ML estimates

Formula & Space group & Case & Theory & Remark & Result \\
\hline
BaScAl$_4$Cd$_5$ & R3m & - & ML-r2SCAN & - & electron-phonon resistivity at 300 K 29.6 μΩ-cm \\
RbPbSi$_7$Te$_{12}$ & P1 & - & ML-PBEsol & - & E$_f$ -0.16 eV atom⁻¹ \\
Pr$_3$H & Pnma & - & ML-r2SCAN & 4f levels left out & predicted bandgap energy 0.00 eV \\
monolayer BiOI contacted by RhTe$_2$ & - & - & ML-r²SCAN+rVV10 with HSE06 band edges & this method failed a lab check & Φ$_{Bn}$ 0.19 eV \\
NaGeTaO$_5$ & P2$_1$/c & - & ML-r2SCAN & - & bulk modulus B 88 GPa \\
MgB$_2$(10$\bar{1}$0) (P6/mmm)/Sc$_2$O$_2$S(0001) (P6$_3$/mmc) interface & - & - & ML-r²SCAN+rVV10 with HSE06 band edges & this method failed a lab check & Φ$_{Bn}$ 0.71 eV \\
TaAl$_3$/CdTe(110) interface & - & - & ML-r2SCAN & - & energy per unit interface area 1.33 J/m^2 \\
La$_{0.5}$Bi$_{0.5}$LuO$_3$/AgSbO$_3$ interface grown on KNbO$_3$(001) & - & - & an ML model of a dielectric-dependent hybrid with spin–orbit coupling & this method failed a lab check & hole barrier from La$_{0.5}$Bi$_{0.5}$LuO$_3$ into AgSbO$_3$ 0.48 eV \\
ZnTe(110) (F$\bar{4}$3m) on top of Zn$_3$Mo$_2$O$_9$(001) (P2$_1$/m) & - & - & ML-r²SCAN+rVV10 with HSE06 band edges & - & hole barrier from ZnTe into Zn$_3$Mo$_2$O$_9$ 2.35 eV \\
amorphous Zn44Ge32Se24 oxide & - & - & ML-r2SCAN & a learned potential made the glass & dielectric constant κ (static) 9.9 \\
TlCoCl3 & P63/mmc & - & ML-r²SCAN+U and HSE06 & - & high-frequency dielectric constant 3.68 \\
P63/mmc K3P(0001) on P42/mnm TiO2(100) & - & - & ML-r²SCAN+rVV10 with HSE06 band edges & - & hole barrier from K$_3$P into TiO$_2$ 2.69 eV \\
Na$_6$CdHg$_3$Te$_3$Se & P$\bar{1}$ & cobalt substitutional on mercury (Co$_{\mathrm{Hg}}$) & ML-r²SCAN+rVV10 with HSE06 band edges & further charges may be stable & E(0/1-) - E$_{VBM}$ 1.38 eV \\
LaTi$_2$Ga$_4$ & I4/mmm & gallium vacancy migration, path: the easiest & ML-r²SCAN on a learned potential's paths & - & activation energy for migration 0.71 eV \\
Mg$_8$Co$_3$Mn$_2$O$_{13}$(101) surface & P1 & - & ML-r²SCAN+U & - & E$_{surf}$ 1.10 J/m^2 \\
amorphous Te73La27 oxynitride with 14% N & - & - & ML-r²SCAN+rVV10 & a learned potential made the glass & Young's modulus 45.8 GPa \\